{"compound": "monoclinic GaAl₄TeSe₂", "space_group": "No. 10", "method": "ML-r2SCAN+rVV10", "minimum Drude plasma frequency over polarization directions [eV]": 2.20}
{"compound": "hexagonal Cr₂Nb₅Ge₁₂As₃", "space_group": "No. 193", "method": "ML-r2SCAN", "Curie–Weiss temperature [K]": 29}